Estimates, from a fitted model

Columns: ML-estimated band-gap energy [eV]; ML-estimated Young modulus [gigapascals]; ML-estimated hardness [GPa]; ML-estimated volume per atom [Å³]; ML-estimated static dielectric constant
InP<sub>0.95</sub>Sb<sub>0.05</sub> = 1.23, 82, 4.7, 25.7, 13
Ba<sub>2</sub>GaS<sub>5</sub>Sb = 2.58, 51, 2.0, 26.9, 15
La<sub>2</sub>S<sub>0.3</sub>O<sub>2.7</sub> = 4.62, 135, 5.8, 18.00, 18
BaCl<sub>2</sub>H<sub>2</sub>O<sub>9</sub> = 8.00, 32.1, 1.0, 12.79, 6.8
Y5Ru2I12 = 1.22, 29.1, 1.6, 35.7, 9
Cl<sub>10</sub>Ge<sub>6</sub>O<sub>7</sub> = 5.16, 20.3, 1.8, 23.4, 4.8
Ce0.99Dy0.01MnO3 = 1.25, 163, 10, 12.10, 20
As<sub>2</sub>Cs<sub>2</sub>La<sub>2</sub>S<sub>9</sub> = 2.72, 28.3, 1.6, 28.7, 11